Predictions of a model fitted to DFT (not first-principles results).

Calculations on the SrSnO₃/Sr₀.₅Ba₀.₅ZrO₃ heterojunction (substrate: AgTaO₃(001)) with an ML model of a dielectric-dependent hybrid+SOC (remark: this method failed a lab check) yield a band offset VBM(SrSnO₃) − VBM(Ba₀.₅Sr₀.₅ZrO₃) of -0.3 eV.
Calculations on non-crystalline Ge₀.₆₂Te₀.₂₆Al₀.₁₂ with ML-r2SCAN with HSE06's shift (remark: a learned potential made the glass; this method failed a lab check) yield a predicted optical band gap Eg from the Tauc plot of 0.6 eV.
Calculations on V₆La₁₅K₃Ge₂O₄₃ [No. 5] (for T = 300 K) with ML-DFT (r2SCAN) yield an isotopically pure lattice thermal conductivity of 1.6 W/(m·K).
Calculations on PdFr₂I₂Br₄ [No. 139] with ML-r2SCAN+rVV10 yield an electron band mass of 0.27 m₀.